Estimated by a model fitted to DFT

estimated HSE06 gives the Pt-O pair (Pt_C–O_i) in 4H-silicon carbide (remark: shallow levels aren't counted) an Ec − ε(0/−1) of 0.81 eV.
ML-estimated r²SCAN predicts that diffusion of interstitial Pd in ZnSe (zinc selenide) (1+ charge state) has a migration barrier of 0.28 eV.
ML-HSE06 predicts that Cu on Hf's site next to Mg on Hf's site in monoclinic HfO2 (P21/c) has a pairing energy (Cu_Hf^{-2} + Mg_Hf^{-2} ⇌ (Cu_Hf-Mg_Hf)^{-4}, energy cost of separating the pair) of -0.37 eV.
estimated HSE06 predicts that the Ge-K pair (Ge_Si–K_i) in Si (silicon) has a pairing energy (Fermi energy at the conduction band edge, energy cost of separating the pair) of 0.05 eV.
ML-estimated HSE06 predicts that Na on Sn's site next to Re on Sn's site in alpha-SnO (P4/nmm) has a pairing energy (Na_Sn^{-1} + Re_Sn^{+1} ⇌ (Na_Sn-Re_Sn)^{0}, energy cost of separating the pair) of 0.45 eV.
ML-HSE06 gives the I-Li pair (I_O–Li_Ga) in InGaZnO4 (IGZO) (P2/m) (ordered alloy structure) a pairing energy (neutral defects, energy cost of separating the pair) of 4.29 eV.
ML-HSE06 gives the La-Co pair (La_In–Co_i) in InP (indium phosphide) (remark: shallow levels aren't counted) an ε(+2/+1) − Ev of 0.27 eV.
surrogate r²SCAN predicts that vacancy-assisted diffusion of substitutional Nb on Ga sites in GaAs (gallium arsenide) (1- charge state) has a migration barrier of 2.03 eV.
ML-r²SCAN gives Nb migration by the vacancy mechanism in Ag (Fm-3m) (fcc, on Ag's site, paired with a vacancy of Ag) a migration barrier of 0.66 eV.
surrogate HSE06 predicts that the Li-Ti pair (Li_Zr–Ti_Zr) in monoclinic zirconia (P2_1/c) has a pairing energy (Li_Zr^{-3} + Ti_Zr^{-1} ⇌ (Li_Zr-Ti_Zr)^{-4}, energy cost of separating the pair) of -0.4 eV.
ML-predicted HSE06 gives the Ag-Nb pair (Ag_Mo–Nb_Mo) in molybdenite (molybdenum disulfide) (P6_3/mmc) a pairing energy (Ag_Mo^{-2} + Nb_Mo^{-1} ⇌ (Ag_Mo-Nb_Mo)^{-3}, energy cost of separating the pair) of -0.71 eV.
estimated r²SCAN predicts that vacancy-assisted diffusion of substitutional B on Y sites in bixbyite yttrium oxide (Ia-3) (3- charge state) has a migration barrier of 2.18 eV.
ML-HSE06 gives the Zr-vacancy pair (Zr_Zn–v_O) in ZnO (zinc oxide) a pairing energy (Zr_Zn^{+2} + v_O^{+2} ⇌ (Zr_Zn-v_O)^{+4}, energy cost of separating the pair) of -1.85 eV.
ML-predicted r²SCAN predicts that diffusion of interstitial Mn in α-quartz germanium dioxide (P3_121) (3+ charge state) has a migration barrier of 0.39 eV.
ML-predicted HSE06 gives Se on As's site next to a vacancy of As in CuAu-I ordered InGaAs2 (P-4m2) (an ordered alloy) a pairing energy (Fermi energy at the valence band edge, energy cost of separating the pair) of -0.1 eV.
ML-estimated HSE06 gives Mo on W's site next to Ti on W's site in 2H-WS2 (P63/mmc) a pairing energy (Fermi energy at the valence band edge, energy cost of separating the pair) of -0.13 eV.
surrogate HSE06 predicts that the Cl-vacancy pair (Cl_O–v_O) in bixbyite indium oxide has a pairing energy (neutral defects, energy cost of separating the pair) of -0.05 eV.
ML-HSE06 gives the C-Mn pair (C_i–Mn_i) in GaN (gallium nitride) (remark: shallow levels aren't counted) an ε(+2/+1) − Ev of 1.2 eV.
surrogate HSE06 predicts that the Ta-K pair (Ta_Ga–K_i) in GaP (gallium phosphide) (remark: shallow levels aren't counted) has an ε(+1/0) − Ev of 1.87 eV.
ML-estimated HSE06 predicts that the Na-N pair (Na_Sr–N_i) in tetragonal strontium titanate has a pairing energy (Fermi level at the host's own trapped hole's level, energy cost of separating the pair) of 0.51 eV.
ML-predicted HSE06 predicts that the Hf-Re pair (Hf_Mg–Re_Mg) in MgO (magnesium oxide) has a pairing energy (Fermi energy at mid-gap, energy cost of separating the pair) of -0.9 eV.
ML-predicted HSE06 gives the Mn-Sc pair (Mn_Al–Sc_Al) in AlN (aluminum nitride) (remark: shallow levels aren't counted) an ε(+1/0) − Ev of 1.3 eV.
surrogate HSE06 predicts that the As-Lu pair (As_O–Lu_Si) in zircon (ZrSiO4) (remark: shallow levels aren't counted) has an ε(+5/+4) − Ev of 0.45 eV.
ML-estimated HSE06 gives the Fe-Mg pair (Fe_Si–Mg_Si) in alpha-quartz silica (P3_221) (remark: shallow levels aren't counted) an ε(0/−1) − Ev of 2.68 eV.